Estimates, from a fitted model

# ML-estimated hardness [GPa]; ML-estimated bulk modulus [GPa]; ML-estimated modulus of rigidity [GPa]
P0.9InSi0.1 is 5.1, 70, 33.4
DyNiC is 7.3, 145, 61
Y<sub>5</sub>NO<sub>10</sub> is 7.3, 147, 64
Sn<sub>3</sub>MnTi<sub>5</sub> is 5.5, 115, 58
EuIn<sub>1.92</sub>Pb<sub>0.08</sub> is 1.80, 41.7, 26.0
IrY<sub>2</sub>BaO<sub>6</sub> is 8.8, 142, 56
Ru<sub>0.97</sub>Ni<sub>0.03</sub>S<sub>1.9</sub> is 18.1, 189, 127
Co<sub>0.45</sub>Sb<sub>2.55</sub>O<sub>4</sub> is 3.14, 43.3, 24.3
Pd<sub>5</sub>IrCe<sub>2</sub>B is 4.73, 143, 43.2
Pd<sub>2</sub>Zn<sub>3</sub>Gd is 4.15, 107, 43.0
Au<sub>4</sub>Sc is 1.94, 142, 45.7
Zn<sub>3</sub>Li<sub>6</sub>Si<sub>6</sub>B<sub>4</sub>O<sub>24</sub> is 8.2, 99, 56
Pd<sub>6</sub>Sc<sub>2</sub>B is 6.2, 168, 60
Ti<sub>5</sub>Ag<sub>0.1</sub>Cu<sub>0.9</sub>Sb<sub>2</sub> is 6.0, 117, 60
AuZr<sub>2</sub>C is 5.7, 161, 67
EuGe<sub>2</sub> is 2.27, 54, 28.4